Estimates from a network trained on simulations for real and hypothetical materials (not first-principles results).

[ML-r2SCAN+rVV10] trigonal Ba9SrMg14As2N14 (P-3m1), Ba and Mg on each other's sites, charge: 0: energy required to interchange two atoms on nearby lattice sites = 2.4 eV